# Estimates from a network trained on simulations for possibly hypothetical materials (not simulated directly)

[ML-DFT (r2SCAN)] Hf2Co2Cu2ZnAl (space group P-4m2): relative change in magnetic moment per unit volumetric strain, (dM/M)/(dV/V) = 1.35
[ML-r2SCAN+rVV10 with HSE06 band edges] niobium(110) on indium arsenide (110) (remark: this method failed a lab check): p-SBH = 0.75 eV